Predictions of a model fitted to DFT (not calculations):

Crystal & Space group & Functional & Mass density [g cm⁻³] \\
\hline
Ba3Si4 & Immm & ML-DFT (r2SCAN) & 4.29 \\
CaHgAu2Sc2 & P-3m1 & ML-r2SCAN+rVV10 & 9.5 \\
MgRu2Bi & Amm2 & ML-r2SCAN+rVV10 & 10.3 \\
Rb2ZnSnS4 & I-4 & ML-r2SCAN+rVV10 & 3.59 \\
BaPt2B2 & I4/mmm & ML-DFT (r2SCAN) & 10.3 \\
Pd2NbAl & P4/mmm & ML-DFT (r2SCAN) & 9.2 \\
Nd4Bi3 & C2 & ML-r2SCAN+rVV10 & 8.83 \\
Al3B3C2F10 & R-3 & ML-DFT (r2SCAN) & 2.51 \\
Ba2Pb2AgFeO6 & Pnc2 & ML-r2SCAN+U & 7.38 \\
LaTm7AsS10 & P-421m & ML-DFT (r2SCAN) & 6.62 \\
V(PO4)F & Pna2_1 & ML-r2SCAN+U+rVV10 & 3.33 \\
V6Fe16Co2Ir2Rh & P-6m2 & ML-DFT (r2SCAN) & 9.03 \\
Cr9Ni38Sn7Pd2 & P-3m1 & ML-DFT (r2SCAN) & 9.2 \\
SrAgPbSi3 & P2_1/m & ML-r2SCAN+rVV10 & 5.86 \\
V2Mo2O11 & C2/m & ML-DFT (r2SCAN) & 4.02 \\
IFeTiO4 & Imma & ML-r2SCANh & 4.90 \\
UTi2Al3V6C9 & P63/mmc & ML-DFT (r2SCAN) & 6.20 \\
TiW2Re & Fm-3m & ML-hybrid DFT (HSE06) & 16.3 \\
MgIn2SiNi3P7 & P3m1 & ML-DFT-PBEsol & 4.68 \\
Ba3Au8Pm & R3m & ML-DFT (r2SCAN) & 12.2 \\
Ni9Ge & P-1 & ML-DFT (r2SCAN) & 9.3 \\
Ca4Sn5Ge2 & P2/m & ML-DFT (r2SCAN) & 5.00 \\
RbCaInS3 & C2/c & ML-vdW-DF3-opt2 & 3.38 \\
Y3In2Os & P4/mmm & ML-DFT (r2SCAN) & 7.80 \\